Machine-learning estimates, not calculations

At the ML-predicted r2SCAN+rVV10 level, R-3m B13C2(01-15)/P4/mmm TiAlN2(001) [rock salt (100)] shows a work of separation of 2.8 J/m².
According to ML-predicted r2SCAN+rVV10, P-6m2 WC(11-20)/R-3c Fe2O3(01-12) (remark: this method failed a lab check: work of separation) has a work of separation of 3.3 J/m².
According to ML-predicted r2SCAN+rVV10, Fm-3m Pd(100)/I-42d CuAlS2(101) (remark: this method failed a lab check: work of separation) has a work of separation of 1.9 J/m².
According to ML-predicted r2SCAN+rVV10, P2_13 OsSi(100)/Pna2_1 BeSiN2(010) has a work of separation of 3.6 J/m².
At the ML-predicted r2SCAN+rVV10 level, Cmc2_1 Zn2PN3(100)/Fm-3m K2Pt(110) shows a work of separation of 1 J/m².
At the ML-predicted r2SCAN+rVV10 level, Cmcm CaAg(010)/P6_3/mmc Be(0001) shows a work of separation of 1.9 J/m².
At the ML-predicted r2SCAN+rVV10 level, Pm-3m HoRh(100) on Fm-3m TaC(100) shows a work of separation of 3.2 J/m².
According to ML-predicted r2SCAN+rVV10, Pm-3m CoAl(111)/Fm-3m Rh(100) has a work of separation of 4.9 J/m².
According to ML-predicted r2SCAN+rVV10, P6/mmm YbSi2(10-11)/Pm-3m MgAu(110) has a work of separation of 1.5 J/m².
At the ML-predicted r2SCAN+rVV10 level, F-43m BeTe(100)/P-4m2 InGaSb2(001) [zincblende (100)] shows a work of separation of 0.8 J/m².
At the ML-predicted r2SCAN+rVV10 level, Pm-3m TiIr3(110)/Fdd2 Sr3P4(010) (remark: this method failed a lab check: work of separation) shows a work of separation of 3.2 J/m².
At the ML-predicted r2SCAN+rVV10 level, Imm2 Cu2GeTe3(101)/I4/mcm Ir3Si(001) shows a work of separation of 2.7 J/m².